# Predictions of a model fitted to DFT for known or invented materials (not first-principles results)

When Al4GaGe5 (space group P4/mmm) is calculated with ML-DFT-PBEsol, the modulus of rigidity is 14.6 GPa.
When the (11-20) surface of RbTaCl₆ (space group R-3) is calculated with an ML model of the study of adsorption in HSE06 (starting from r²SCAN's structures), the HSE06-calculated sulfur adsorption energy ΔE_S is 1.39 eV.
We ran ML-r²SCAN, quasi-harmonic to first order on SrNb₂O₆ (space group Pm-3) and found that its mean linear thermal expansion coefficient at room temperature from r2SCAN is 9.3 ×10⁻⁶ K⁻¹.
When a MoIr/Cd₂SeTe(001) Schottky junction is calculated with ML-DFT (r2SCAN), the interfacial energy σ is 1.45 J m⁻².
We ran ML-r²SCAN+rVV10 with HSE06 band edges on NiAl(110)/Al₂SiO₅(101) (andalusite structure) and found that its n-SBH is 2.74 eV.
We ran ML-DFT (r2SCAN) on Cs₂PtH₄ (space group P4₂/mnm) and found that its m_e* is 1.02 m0.
When Ta on Ga's site in NaLaGa4S8 (space group Fddd) (in the growth that favours it most) is calculated with ML-r²SCAN with HSE06 band edges (remark: further charges may be stable), the formation energy with the Fermi level at midgap is 1.45 eV.
When Y₁₀ZrAl₃ (space group P6₃/mmc) is calculated with ML-DFT (r2SCAN), the formation energy is -0.18 eV/atom.
When PtGeSe(010) with a PdF₄(100) overlayer is calculated with ML-r²SCAN+rVV10 with HSE06 band edges, the valence band step from PtGeSe to PdF₄ is -1.62 eV.
We ran ML-hybrid DFT (HSE06) on the (1 0 -1) surface of Ca₂BNbO₆ (space group P2₁/c) (from the bulk band edges) and found that its valence band maximum below the vacuum level is 7.64 eV.
When CsCuTe₃Se (space group P2₁2₁2₁) is calculated with ML-r²SCAN+rVV10, the predicted E_g is 0.86 eV.
When amorphous silicon lanthanum aluminum oxynitride (Si₀.₈₄La₀.₁₃Al₀.₀₃O₀.₆₂₅N₀.₈₆₃) is calculated with ML-r²SCAN+rVV10 (remark: a learned potential made the glass), the mass density ρ_m is 3.45 g/cm3.
When Li₆YU₂AgS₁₀ (space group C2) is calculated with ML-r²SCANh (remark: without LO-TO splitting), the highest phonon wavenumber at q = 0 (without LO–TO splitting) is 385 cm-1.
We ran ML-r²SCAN+rVV10 on Cr(110)/Ga₂O₃(010) (β-gallia structure) (remark: this method failed a lab check) and found that its separation work is 3.08 J m⁻².
When the amorphous HfO₂–AgAu interface is calculated with ML-DFT (r2SCAN) (remark: a learned potential made the glass), the rigid work of separation is 0.62 J m⁻².
We ran ML-DFT (r2SCAN) on NaSr₆O₆F (space group C2) and found that its m_e* is 0.48 m0.
We ran ML-DFT (r2SCAN) on the (11-20) surface of SrNi₃Zn₆ (space group R3m) and found that its WF is 3.72 eV.
When Ta12In4Cu2O33 (space group Cm) is calculated with ML-r²SCAN+U, with HSE06's ε∞, the static k value is 55.6.
When Re(10-11) deposited on Ba₂TiO₄(001) is calculated with ML-r²SCAN+rVV10 with HSE06 band edges (remark: this method failed a lab check), the n-SBH is 2.26 eV.
We ran ML-r²SCAN+rVV10 with HSE06 band edges on monolayer antimonene/Re(0001) (remark: this method failed a lab check) and found that its n-SBH is 0.76 eV.
We ran ML-DFT (r2SCAN) on Na2Mg5Ga3 (space group I4/mmm) and found that its formation energy is -0.10 eV/atom.
We ran ML-DFT (r2SCAN) on the neutral O vacancy (V_O) in CsCoMo₂O₈ (space group C2/m) (O-rich) and found that its energy of formation is 3.36 eV.
We ran ML-hybrid DFT (HSE06) on SrC₁₂ (space group P6₃22) and found that its predicted E_g is 0.00 eV.
We ran ML-r²SCAN+rVV10 on amorphous Ta₀.₇₂Ti₀.₂₈O₂.₃₆ (remark: a learned potential made the glass) and found that its Young's modulus E is 97 GPa.
We ran ML-DFT (r2SCAN) on LaScHf₂O₇ (space group P3₁21) (temperature: 300) and found that its isotopically pure average lattice thermal conductivity at room temperature (r2SCAN, BTE) is 2.10 W/(m·K).
We ran ML-r²SCAN+rVV10 with HSE06 band edges on monolayer GaS/ZrC(100) (remark: this method failed a lab check) and found that its n-SBH is 0.35 eV.
When amorphous Zr₀.₄₄Hf₀.₂₃La₀.₁₈Ti₀.₁₅O₁.₉₁ is calculated with ML-r²SCAN+rVV10 (remark: a learned potential made the glass), the Young's modulus E is 124 GPa.
We ran ML-GW (G0W0 from r²SCAN) on BaP₂ (space group Pna2₁) and found that its predicted E_g is 1.62 eV.
When amorphous Ta₀.₄₂Lu₀.₃₉Si₀.₁₉O₂.₀₂ is calculated with ML-r²SCAN+rVV10 (remark: a learned potential made the glass), the Young's modulus E is 94 GPa.
We ran ML-r²SCAN+rVV10 on FrLiPbO3 (space group P21/m) and found that its formation energy is -1.47 eV/atom.
When K(110)/VC(001) (rock salt structure) is calculated with ML-r²SCAN+rVV10 (remark: this method failed a lab check), the separation work is 0.85 J m⁻².
We ran ML-DFT (r2SCAN) on an AuCu/AlGaN₂(000-1) Schottky junction and found that its interfacial energy σ is 1.85 J m⁻².